Output of a DFT surrogate for real and hypothetical materials

A C_{As} center in trigonal Sr3Mg2Cu2As4 (P-3m1) was studied in ML-HSE06 (remark: further charges may be stable), where its transition level below conduction band (0/-1) equals 1.0 eV.

Within ML-r2SCAN with HSE06 band edges, a N_{O} center in monoclinic monocalcium aluminate (CaAl2O4) (P2_1/c) (remark: further charges may be stable) is found to have a transition level below conduction band (0/-1) of 3.2 eV.

Within ML-HSE06, a N_{S} center in tetragonal ordered Ge0.5Si0.5S2 (I-4) (remark: further charges may be stable) is found to have a transition level below conduction band (0/-1) of 2.4 eV.

Within ML-r2SCAN+rVV10 with HSE06 band edges, a N_{Te} center in orthorhombic ZrGeTe4 (Cmc2_1) (remark: further charges may be stable) is found to have a transition level below conduction band (0/-1) of 0.7 eV.

A Ba_{B} center in orthorhombic BaB2S4 (Cccm) was studied in ML-HSE06 (remark: further charges may be stable), where its transition level below conduction band (0/-1) equals 2.0 eV.

A N_{O} center in rhombohedral BiAlO3 (R3c) was studied in ML-r2SCAN with HSE06 band edges (remark: further charges may be stable), where its transition level below conduction band (0/-1) equals 2.6 eV.

A Se_{W} center in trigonal tungsten sulfoselenide (WSeS) (P-3m1) was studied in ML-HSE06 (remark: further charges may be stable), where its transition level below conduction band (0/-1) equals 0.6 eV.

A Sr_{Zn} center in tetragonal MnZn2AlTe4 (I-42m) was studied in ML-HSE06 (remark: further charges may be stable), where its transition level below conduction band (0/-1) equals 0.1 eV.

A Ti_{In} center in cubic indium fluoride (InF3) (Pm-3m) was studied in ML-r2SCAN with HSE06 band edges (remark: further charges may be stable), where its transition level below conduction band (0/-1) equals 0.0 eV.

Within ML-r2SCAN+rVV10 with HSE06 band edges, a Mo_{As} center in monoclinic germanium arsenide (GeAs) (C2/m) (remark: further charges may be stable) is found to have a transition level below conduction band (0/-1) of 0.3 eV.

Substitutional vanadium on the aluminum site in rhombohedral aluminum oxide (Al2O3) (R-3c) was studied in ML-HSE06 (remark: further charges may be stable), where its transition level below conduction band (0/-1) equals 3.0 eV.

Substitutional vanadium on the gallium site in tetragonal CuGa3As2Se2 (P-4m2) was studied in ML-r2SCAN with HSE06 band edges (remark: further charges may be stable), where its transition level below conduction band (0/-1) equals 0.1 eV.

A Li_{Cr} center in orthorhombic Li3Tl2Cr3Pt5S12 (Cmcm) was studied in ML-HSE06 (remark: further charges may be stable), where its transition level below conduction band (0/-1) equals 1.0 eV.

Within ML-r2SCAN+rVV10 with HSE06 band edges, a Zn_{Te} center in beta-thallium tellurite (remark: further charges may be stable) is found to have a transition level below conduction band (0/-1) of 2.0 eV.

A Dy_{Hg} center in rhombohedral HgGa4P4Se (R3m) was studied in ML-r2SCAN with HSE06 band edges (remark: further charges may be stable; 4f levels left out), where its transition level below conduction band (0/-1) equals 0.0 eV.

A Li_{Hg} center in tetragonal CaHgSi2As4 (I-4) was studied in ML-r2SCAN with HSE06 band edges (remark: further charges may be stable), where its transition level below conduction band (0/-1) equals 1.2 eV.

Within ML-r2SCAN+rVV10 with HSE06 band edges, Ni on Mg's site in MgCdTe2 (Pmc21) (remark: further charges may be stable) is found to have a transition level below conduction band (0/-1) of 0.9 eV.

A P_{S} center in monoclinic Sb2AsS2 (C2/m) was studied in ML-r2SCAN+rVV10 with HSE06 band edges (remark: further charges may be stable), where its transition level below conduction band (0/-1) equals 0.6 eV.

Within ML-HSE06, Pt vacancy in Hf3PtO8 (P1) (remark: further charges may be stable) is found to have a transition level below conduction band (0/-1) of 2.9 eV.

A W_{Ta} center in monoclinic Li5TaO5 (C2/m) was studied in ML-DD-RSH-CAM (remark: further charges may be stable), where its transition level below conduction band (0/-1) equals 1.4 eV.

Nb on Hf's site in Hf2(CN2)N2 (P-3m1) was studied in ML-r2SCAN with HSE06 band edges (remark: further charges may be stable), where its transition level below conduction band (0/-1) equals 0.6 eV.

A V_{Sn} center in monoclinic ordered SnAlTe1.5S0.5 (C2) was studied in ML-DD-RSH-CAM (remark: further charges may be stable), where its transition level below conduction band (0/-1) equals 1.2 eV.

A V_{S} center in tetragonal AgGaSiS4 (I-4) was studied in ML-HSE06 (remark: further charges may be stable), where its transition level below conduction band (0/-1) equals 1.3 eV.

Within ML-HSE06, a V_{H} center in trigonal SrGaSnH (P3m1) (remark: further charges may be stable) is found to have a transition level below conduction band (0/-1) of 0.3 eV.